Estimates for ideal, clean interfaces

Pm-3m HfRu(100) on F-43m GaP(110); estimated r2SCAN+rVV10 (remark: this method failed a lab check: work of separation); work of separation 3.3 J/m²
cubic KF (100) on cubic AlP (110); estimated r2SCAN+rVV10; work of separation 0.6 J/m²
trigonal Ta2C (0001) on tetragonal ZnSnP2 (101); estimated r2SCAN+rVV10 (remark: this method failed a lab check: work of separation); work of separation 3.1 J/m²
monoclinic NbAs2 (20-1) on rhombohedral Mo3Te4 (11-20); estimated r2SCAN+rVV10; work of separation 0.6 J/m²